Machine-learning estimates, not calculations

Q: What does surrogate r²SCAN give for diffusion of interstitial cobalt in garnet Y3Al5O12 (q=+2)?
A: The migration barrier is 0.73 eV.